Estimates, from a fitted model

# ML-estimated elastic stiffness constant C12 [GPa]; ML-estimated linear coefficient of thermal expansion [10⁻⁶/K]; ML-estimated bulk modulus B [gigapascals]; ML-estimated thermal conductivity λ [W m⁻¹ K⁻¹]; ML-estimated highest optical phonon frequency [cm⁻¹]
Cs2Se0.03S0.97Br6: 9.5 41 13.2 0.53 308
DyCo2O2Pr (space group I4/mmm, No. 139): 75 10 118 4.12 475
Sc0.4Zr0.6: 55 9 73 13.8 224
CrTiNi: 119 11 172 9.4 332
TlAg3Sb2: 44.8 23 49.8 10.4 155
Li7Cl3O2: 29.0 27 50 3.58 530
thallium tribromide (space group R-3, No. 148): 10.5 35 12.8 0.420 215
Nb2ZnSn3O9: 58 11 58 1.42 797
Rb3YBr6: 8.2 34 12.8 0.69 194
InAu: 78 17 80 63 152
dipotassium diselenide (space group I4/mcm, No. 140): 13.1 33 17.9 1.12 246
PtAu3: 187 12 196 158 157
sodium hexabromoplatinate: 12.9 39 15.6 0.78 248
W0.25Nb0.75: 150 6.8 200 70 236
BiCO3: 57 18 73 1.50 1403
Ca0.95Eu0.05: 15.1 22 18.0 65 172
Ni3.04Al0.8096Cl0.0704Ta0.08 (space group Pm-3m, No. 221): 147 12 182 20.4 341
CsYF4: 23.5 19 42.5 1.89 441
Ti0.2Sc0.8B1.97: 55 7.4 202 60 837
Nb0.34Mo0.66: 174 5.4 247 66 311
OSi: 36.6 10 39.4 15.9 870
Rb4Zn10In3Sb11: 20.0 23 31.6 1.18 184
Pd3In: 138 13 157 56 200
Zn6Si4C: 53 13 86 7.1 546